Values estimated by a neural network for known or invented materials (not first-principles results).

* LiHg2GaS4 in I-42m, #121: ML-r2SCAN+rVV10 average LTC at 300 K excluding isotope scattering, from r2SCAN Boltzmann transport calculations 0.92 W/m-K
* BaLaV2O6 in P4_2/mmc, #131: ML-r2SCAN hole effective mass 2.84 m_0
* amorphous W55Si45 oxide: ML-r2SCAN+rVV10 (remark: a learned potential made the glass) formation energy E_f -2.48 eV/atom
* Ni3ClF5 in P1, #1: ML-r2SCAN+U incompressibility 75 GPa
* Ti5NbIn4 in P4/mmm, #123: ML-r2SCAN modulus of rigidity 56 GPa
* Ra4Sr2CoRh2O18 in P4mm, #99: ML-r2SCAN (remark: without LO-TO splitting) maximum zone-center phonon frequency (no LO-TO splitting) 807 1/cm
* DyCuH2Br3O2 in P1, #1: ML-r2SCAN+rVV10 (remark: 4f levels left out) predicted Eg 0.97 eV
* non-crystalline S-Si-Ga-P (22 at.% Si, 13 at.% Ga and 7 at.% P, balance S): ML-r2SCAN+rVV10 (remark: a learned potential made the glass) E 22.3 GPa
* Mg7Zn3S10 in P-6m2, #187: ML-HSE06 with spin-orbit coupling where it matters, over all directions electron band mass 0.33 m_0
* strontium dihydride (SrH2) in P31c, #159: ML-r2SCAN hole effective mass 0.97 m_0
* Bi2Sn2S5 in P-3m1, #164, (01-14)-oriented surface: ML-r2SCAN valence band maximum below the vacuum level 4.96 eV
* Ba2Cd2Se3S in Pmc2_1, #26: ML-HSE06 clamped-ion dielectric permittivity ε(∞) 5.57
* Ca2Ga3Sn6Ir2 in I4cm, #108: ML-r2SCAN predicted Eg 0.00 eV
* CoSnS in P2_1/c, #14, (001)-oriented surface, from the bulk band edges: ML-HSE06 valence band maximum below the vacuum level 4.78 eV
* Ti3Ni2Pt2AlGe4 in R3m, #160, (0001)-oriented surface: an ML model of the study of adsorption in HSE06 (starting from r2SCAN's structures) HSE06 ΔE_ads(H) -0.49 eV
* PbS in Fm-3m, interstitial Cl: an ML model of the study of a defect (r2SCAN+rVV10, against HSE06's band edges) (remark: further charges may be stable) defect formation energy for a midgap Fermi level, minimized over the allowed atomic chemical potentials 1.99 eV
* TiSe in contact with 4H-SiC(000-1): ML-r2SCAN with HSE06 band edges (remark: this method failed a lab check) Schottky barrier Φn 1.52 eV
* Sc3RuC4 on Cd2SeTe(001): ML-r2SCAN areal energy density of the interface -0.77 J m⁻²
* VFeB4 in P6/mmm, #191, (10-11)-oriented surface: ML-r2SCAN work function φ 4.72 eV
* interface between Ag(001) and wolframite-structured MgWO4(010): ML-r2SCAN+rVV10 with HSE06 band edges Schottky barrier Φn 0.76 eV
* non-crystalline silicon barium hafnium oxide (Si0.55Ba0.25Hf0.2O1.75): ML-r2SCAN with HSE06's shift (remark: a learned potential made the glass; this method failed a lab check) predicted Tauc optical gap 6.19 eV
* Al4SiC2 in P3, #143, (01-11)-oriented surface: ML-r2SCAN work function φ 3.93 eV
* amorphous Y64In21Ge15 oxide: ML-r2SCAN (remark: a learned potential made the glass) static dielectric constant ε0 16.6
* Cs4NaAg3Te12Cl4 in Cm, #8: ML-r2SCAN+rVV10 E_f -0.79 eV/atom
* LiCu3AlSbO6 in P312, #149: ML-r2SCAN hole effective mass 4.0 m_0
* CaNiO3 in P2_1/m, #11: ML-r2SCAN+U electron band mass 2.02 m_0
* Co2RhPd in P4/mmm, #123: ML-r2SCAN plasma frequency 6.33 eV
* amorphous Hf1S1.71N0.19 on monolayer MoSe2: ML-r2SCAN with hybrid band edges (remark: a learned potential made the glass; this method failed a lab check) electron injection barrier 0.94 eV
* Pd4Co19Cu in Imm2, #44: ML-r2SCAN E_f 0.05 eV/atom
* Zr2TeSeS4O4 in Pccn, #56: ML-HSE06 predicted Eg 1.94 eV
* La2Zr in Pnma, #62: ML-r2SCAN bulk resistivity at room temperature 159 μΩ·cm
* LaSc3O6 in P212121: ML-HSE06 clamped-ion dielectric permittivity ε(∞) 4.19